Estimated by a model fitted to DFT

[surrogate HSE06 hybrid DFT] bixbyite In2O3 in Ia-3, N on O's site next to S on O's site: binding energy (positive if they attract) (between neutral defects) = 0.49 eV
[ML-estimated HSE06 hybrid DFT] baddeleyite-type hafnium(IV) oxide, C_O–Be_Hf center (remark: shallow levels aren't counted): transition level below conduction band (+2/0) = 2.18 eV